Machine-learning estimates, not calculations

| compound | functional | remark | work per unit area to separate the interface into two free surfaces [J m⁻²] |
|---|---|---|---|
| TiSe<sub>2</sub>(0001)/VB(001) interface | ML-r2SCAN+rVV10 | - | 1.42 |
| Rh(111)/TlBr(100) interface | ML-r2SCAN+rVV10 | this method failed a lab check: work of separation | 0.83 |
| SrTl(100)/tetragonal BaTiO<sub>3</sub>(100) interface | ML-r2SCAN+rVV10 | this method failed a lab check: work of separation | 2.81 |
| InGaO<sub>3</sub>(11-20)/SnSe(010) [Cmcm] interface | ML-r2SCAN+rVV10 | - | 0.98 |